# A fitted model's guesses for possibly hypothetical materials (not first-principles results)

ML-r2SCAN meta-GGA predicts that ordered YGa0.5Al2.5 (#38) has a states at the Fermi level of 0.318 per eV per atom. ML-r2SCAN meta-GGA predicts that Mg12Al4Ga12Sn3Ge (#8) has a states at the Fermi level of 0.300 per eV per atom. ML-r2SCAN meta-GGA gives NiBRhC (R3m) a states at the Fermi level of 0.272 per eV per atom. ML-r2SCAN meta-GGA gives YbPd6P4 (#174) a states at the Fermi level of 0.650 per eV per atom.